## a-Si$_{0.77}$B$_{0.23}$O$_{0.65}$N$_{0.82}$
ML-r2SCAN with HSE06's shift results
remark: a learned potential made the glass; this method failed a lab check
predicted E$_g$ (Tauc): 4.92 eV